Values estimated by a neural network for materials that may not exist (not first-principles results).

(102) CrGeMoO₆ surface [P4̄2₁m], from the bulk band edges by ML-HSE06 -> ionization energy 7.22 eV
a-In₀.₄₃Nb₀.₃₄Al₀.₁₂Sn₀.₁₁O₁.₈₉₅ by ML-r²SCAN (remark: a learned potential made the glass) -> static dielectric constant 17.3
a-Ge₀.₄Ti₀.₃₄La₀.₂₆O₁.₈₇ by an ML model of a learned potential -> density 4.69 g/cm³
(001) Fe₄RuO₁₀ surface [P4₂/mnm] by ML-r²SCAN -> surface energy 1.03 J/m²